Formula  Theory  Remark  Result
Zn0.1875Cd0.8125Se/In0.125Al0.0625Ga0.8125As0.75P0.25 interface, strained to InP (001)  ML-HSE06 with spin–orbit coupling  this method failed a lab check  hole barrier from Zn0.1875Cd0.8125Se into In0.125Al0.0625Ga0.8125As0.75P0.25 -0.8 eV
Zn0.75Mg0.25Se/Al0.4375Ga0.5625As0.625Sb0.375 interface, strained to GaAs0.625P0.375 (001)  ML-HSE06 with spin–orbit coupling  this method failed a lab check  hole barrier from Zn0.75Mg0.25Se into Al0.4375Ga0.5625As0.625Sb0.375 -1.5 eV
In0.6875Ga0.3125As/In0.6875Al0.25Ga0.0625As interface, strained to GaSb (001)  ML-HSE06 with spin–orbit coupling  this method failed a lab check  hole barrier from In0.6875Ga0.3125As into In0.6875Al0.25Ga0.0625As 0.1 eV
AlSb/InAs0.6875P0.3125 interface, strained to InAs (001)  ML-HSE06 with spin–orbit coupling  this method failed a lab check  hole barrier from AlSb into InAs0.6875P0.3125 0.3 eV
AlAs0.875Sb0.125/GaAs0.25P0.75 interface, strained to GaAs (001)  ML-HSE06 with spin–orbit coupling  this method failed a lab check  hole barrier from AlAs0.875Sb0.125 into GaAs0.25P0.75 -0.1 eV
GaAs0.0625Sb0.9375/In0.25Ga0.75As0.25Sb0.75 on InP0.5625Sb0.4375(001)  ML-HSE06 with spin–orbit coupling  this method failed a lab check  hole barrier from GaAs0.0625Sb0.9375 into In0.25Ga0.75As0.25Sb0.75 0.1 eV
AlAs0.75P0.25/In0.0625Al0.3125Ga0.625As interface, strained to GaAs (110)  ML-HSE06 with spin–orbit coupling  this method failed a lab check  hole barrier from AlAs0.75P0.25 into In0.0625Al0.3125Ga0.625As -0.5 eV
In0.125Al0.5625Ga0.3125Sb/Al0.875Ga0.125Sb interface, strained to InAs (001)  ML-HSE06 with spin–orbit coupling  this method failed a lab check  hole barrier from In0.125Al0.5625Ga0.3125Sb into Al0.875Ga0.125Sb 0.2 eV
GaAs/Al0.5625Ga0.4375As on In0.625Ga0.375P(110)  ML-HSE06 with spin–orbit coupling  this method failed a lab check  hole barrier from GaAs into Al0.5625Ga0.4375As 0.3 eV
AlN/Al0.125In0.875N interface, strained to InN (0001)  ML-HSE06 with spin–orbit coupling  this method failed a lab check  hole barrier from AlN into Al0.125In0.875N -0.5 eV
CdSe/InAs0.625P0.375 interface, strained to ZnS0.3125Te0.6875 (001)  ML-HSE06 with spin–orbit coupling  this method failed a lab check  hole barrier from CdSe into InAs0.625P0.375 -0.7 eV
In0.3125Ga0.6875As0.5625Sb0.4375/GaP0.5Sb0.5 interface, strained to GaAs0.125Sb0.875 (001)  ML-HSE06 with spin–orbit coupling  this method failed a lab check  hole barrier from In0.3125Ga0.6875As0.5625Sb0.4375 into GaP0.5Sb0.5 0.0 eV
In0.1875Ga0.8125As/In0.5625Al0.25Ga0.1875P interface, strained to GaAs (001)  ML-HSE06 with spin–orbit coupling  this method failed a lab check  hole barrier from In0.1875Ga0.8125As into In0.5625Al0.25Ga0.1875P 0.7 eV
In0.1875Ga0.8125As0.6875Sb0.3125/In0.125Al0.875As0.8125Sb0.1875 interface, strained to InP (001)  ML-HSE06 with spin–orbit coupling  this method failed a lab check  hole barrier from In0.1875Ga0.8125As0.6875Sb0.3125 into In0.125Al0.875As0.8125Sb0.1875 0.5 eV
InAs0.8125P0.1875/In0.1875Al0.75Ga0.0625As0.5Sb0.5 interface, strained to GaAs (001)  ML-HSE06 with spin–orbit coupling  this method failed a lab check  hole barrier from InAs0.8125P0.1875 into In0.1875Al0.75Ga0.0625As0.5Sb0.5 -0.2 eV
AlAs0.6875P0.3125/In0.25Ga0.75As0.625P0.375 interface, strained to GaAs (001)  ML-HSE06 with spin–orbit coupling  this method failed a lab check  hole barrier from AlAs0.6875P0.3125 into In0.25Ga0.75As0.625P0.375 -0.6 eV
In0.625Ga0.375P/In0.6875Al0.3125As interface, strained to GaAs (001)  ML-HSE06 with spin–orbit coupling  this method failed a lab check  hole barrier from In0.625Ga0.375P into In0.6875Al0.3125As -0.5 eV
In0.5Ga0.5As/In0.4375Ga0.5625As0.8125P0.1875 interface, strained to GaSb (110)  ML-HSE06 with spin–orbit coupling  this method failed a lab check  hole barrier from In0.5Ga0.5As into In0.4375Ga0.5625As0.8125P0.1875 0.0 eV
In0.4375Ga0.5625As/AlAs0.125Sb0.875 interface, strained to InAs (110)  ML-HSE06 with spin–orbit coupling  this method failed a lab check  hole barrier from In0.4375Ga0.5625As into AlAs0.125Sb0.875 0.0 eV
ZnS0.875Se0.125/Zn0.625Mg0.375S interface, strained to Ge (001)  ML-HSE06 with spin–orbit coupling  this method failed a lab check  hole barrier from ZnS0.875Se0.125 into Zn0.625Mg0.375S 0.5 eV
Sn0.78125Ge0.21875/Ge interface, strained to Pt (001)  ML-HSE06 with spin–orbit coupling  this method failed a lab check  hole barrier from Sn0.78125Ge0.21875 into Ge 0.3 eV
In0.5625Ga0.4375As/Al0.5625Ga0.4375As0.25Sb0.75 interface, strained to InP (001)  ML-HSE06 with spin–orbit coupling  this method failed a lab check  hole barrier from In0.5625Ga0.4375As into Al0.5625Ga0.4375As0.25Sb0.75 -0.4 eV
In0.25Al0.75As0.4375P0.5625/Ge on In0.125Al0.875As(110)  ML-HSE06 with spin–orbit coupling  this method failed a lab check  hole barrier from In0.25Al0.75As0.4375P0.5625 into Ge -1.3 eV
InAs0.8125Sb0.1875/In0.25Al0.75As0.375Sb0.625 interface, strained to In0.5Ga0.5As (110)  ML-HSE06 with spin–orbit coupling  this method failed a lab check  hole barrier from InAs0.8125Sb0.1875 into In0.25Al0.75As0.375Sb0.625 0.1 eV